# Predictions of a model fitted to DFT for real and hypothetical materials (not first-principles results)

formula & method & remark & Young's modulus [GPa] \\
\hline
a-Si$_{0.56}$B$_{0.44}$O$_{0.712}$N$_{0.712}$ & ML-r²SCAN+rVV10 & a learned potential made the glass & 115 \\
a-Ga$_{15}$Te$_{85}$ & ML-r²SCAN+rVV10 & a learned potential made the glass & 20.7 \\